Approximate values from a learned model for materials that may not exist:

According to ML-r2SCAN+rVV10, amorphous Zr78Al18Ti4 oxide (remark: a learned potential made the glass) has a density of 5.13 g/cm3.

At the ML-r2SCAN+rVV10 level, amorphous Ta95W5 oxide (remark: a learned potential made the glass) shows a density of 7.35 g/cm3.

At the ML-r2SCAN+rVV10 level, amorphous Al0.94Hf0.06O0.612N0.612 (remark: a learned potential made the glass) shows a density of 3.66 g/cm3.

According to ML-r2SCAN+rVV10, amorphous Ga45In14Se41 (remark: a learned potential made the glass) has a density of 5.28 g/cm3.

At the ML-r2SCAN+rVV10 level, amorphous Sb41As18Se20Te21 (remark: a learned potential made the glass) shows a density of 5.61 g/cm3.

At the ML-r2SCAN+rVV10 level, amorphous 72SiO2-22.2SrO-5.8B2O3 (mol%) (remark: a learned potential made the glass) shows a density of 2.78 g/cm3.

At the ML-DFT-r2SCAN level, amorphous Mo24B51Ta16W9 (remark: a learned potential made the glass) shows a density of 10.97 g/cm3.

According to ML-r2SCAN+rVV10, amorphous Sb33As5Te62 (remark: a learned potential made the glass) has a density of 5.83 g/cm3.

At the ML-r2SCAN+rVV10 level, amorphous Al57Zn16Si16Co11 oxide (remark: a learned potential made the glass) shows a density of 3.48 g/cm3.

At the ML-r2SCAN+rVV10 level, amorphous LaO0.475N0.683 (remark: a learned potential made the glass) shows a density of 6.04 g/cm3.

According to ML-r2SCAN+rVV10, amorphous Sb27Hf12Te61 (remark: a learned potential made the glass) has a density of 6.21 g/cm3.

According to ML-r2SCAN+rVV10, amorphous 43.9Ga2O3-56.1SiO2 (mol%) (remark: a learned potential made the glass) has a density of 3.78 g/cm3.

According to ML-r2SCAN+rVV10, amorphous B94Si6 oxide (remark: a learned potential made the glass) has a density of 2.05 g/cm3.

According to ML-r2SCAN+rVV10, amorphous 52.3Ta2O5-23.4B2O3-19.8HfO2-4.5Al2O3 (mol%) (remark: a learned potential made the glass) has a density of 6.42 g/cm3.

According to ML-r2SCAN+rVV10, amorphous Ga20As22Sb5Se53 (remark: a learned potential made the glass) has a density of 4.72 g/cm3.

At the ML-r2SCAN+rVV10 level, amorphous B66Y25P9 oxynitride with 62% N (remark: a learned potential made the glass) shows a density of 3.32 g/cm3.

According to ML-r2SCAN+rVV10, amorphous In14P11Al65S10 (remark: a learned potential made the glass) has a density of 3.63 g/cm3.

At the ML-r2SCAN+rVV10 level, amorphous Ge50Hf33Si17 oxide (remark: a learned potential made the glass) shows a density of 5.23 g/cm3.

At the ML-r2SCAN+rVV10 level, amorphous Sb16Ge3Se81 (remark: a learned potential made the glass) shows a density of 4.65 g/cm3.

According to ML-r2SCAN+rVV10, amorphous B47Fe29P24 oxide (remark: a learned potential made the glass) has a density of 2.81 g/cm3.

According to ML-r2SCAN+rVV10, amorphous Sn8Se68Te24 (remark: a learned potential made the glass) has a density of 4.81 g/cm3.

According to ML-r2SCAN+rVV10, amorphous Ti90Pd10 oxide (remark: a learned potential made the glass) has a density of 4.16 g/cm3.

At the ML-r2SCAN+rVV10 level, amorphous Ge38Sb28As34 (remark: a learned potential made the glass) shows a density of 5.49 g/cm3.

At the ML-r2SCAN+rVV10 level, amorphous Si11Ge7Te52S30 (remark: a learned potential made the glass) shows a density of 4.28 g/cm3.

According to ML-r2SCAN+rVV10, amorphous In12Sb88 (remark: a learned potential made the glass) has a density of 6.21 g/cm3.

According to ML-r2SCAN+rVV10, amorphous Na33Sb20Te34Se13 (remark: a learned potential made the glass) has a density of 4.99 g/cm3.

At the ML-r2SCAN+rVV10 level, amorphous Si88Ni12 oxide (remark: a learned potential made the glass) shows a density of 2.39 g/cm3.

According to ML-r2SCAN+rVV10, amorphous 60Ta2O5-40Al2O3 (mol%) (remark: a learned potential made the glass) has a density of 6.28 g/cm3.

At the ML-r2SCAN+rVV10 level, amorphous 70.9SiO2-16.3Bi2O3-12.8PbO (mol%) (remark: a learned potential made the glass) shows a density of 5.01 g/cm3.

According to ML-DFT-r2SCAN, amorphous Co62Ni24Si14 (remark: a learned potential made the glass) has a density of 8.29 g/cm3.

According to ML-DFT-r2SCAN, amorphous Fe62Co32Nb6 (remark: a learned potential made the glass) has a density of 8.13 g/cm3.

At the ML-DFT-r2SCAN level, amorphous Ni44B35W13Ta8 (remark: a learned potential made the glass) shows a density of 11.15 g/cm3.